* Ac2HgGa (space group Fm-3m), (100) surface: an ML model of the study of adsorption in HSE06+D4 (starting from r²SCAN+rVV10's structures) O adsorption energy (HSE06+D4) -2.35 eV
* MgSiN2 (space group I-42d), N-on-Si antisite defect: ML-r²SCAN with HSE06 band edges (remark: further charges may be stable) transition level ε(0/-) measured from the VBM 3.14 eV
* MgCd2Se2S (space group Cmc21): ML-DD-RSH-CAM with spin-orbit coupling estimated band gap 3.08 eV
* Na(110)/bixbyite-type Y2O3(110): ML-r²SCAN+rVV10 (remark: this method failed a lab check) W_sep 0.64 J m-2
* a-CaGeTeSe (atomic ratio Ca:Ge:Te:Se = 24:26:7:43): ML-r²SCAN+rVV10 (remark: a learned potential made the glass) formation energy per atom (E_form) -0.73 eV per atom
* a-Si27.9Sc6.5O65.6: ML-DFT-r2SCAN (remark: a learned potential made the glass) estimated E_gap (incl. tail states) 4.50 eV
* CsMo3I3Cl4 (space group P-31c): ML-r²SCAN+U+rVV10 valence-band hole effective mass 8.7 mₑ
* Li2InGaS4 (space group C2): ML-DFT-r2SCAN isotopically pure average lattice thermal conductivity at 300 K (r2SCAN, BTE) 7.6 W/m·K
* GaAs0.25Sb0.75/In0.5Ga0.5P0.625Sb0.375 on InP(110): ML-HSE06 + spin-orbit coupling (remark: this method failed a lab check) VBM of the first layer relative to the second layer 0.45 eV
* amorphous Se79Ti21 oxynitride with 33% N: an ML model of a learned potential ρ 3.98 g/cm^3
* Ba2ThS6 (space group P42/nmc): ML-DFT-r2SCAN valence-band hole effective mass 1.26 mₑ
* NaV3O8 (space group Immm): ML-DFT-HSE06 formation energy from the elements -2.32 eV per atom
* NaO3 (space group Imm2): ML-r²SCAN, with HSE06's ε∞ εs 4.59
* a-Si28.1Ti7O54.5N10.4: an ML model of a learned potential ρ 2.56 g/cm^3
* Fm-3m CaF2(110) on C2/m As2Te3(001): ML-r²SCAN+rVV10 with HSE06 band edges VBM of the film relative to the substrate -4.37 eV
* RbGdCuO3 (space group C2/c): ML-HSE06, on the structure from r²SCAN+U optical dielectric constant 3.85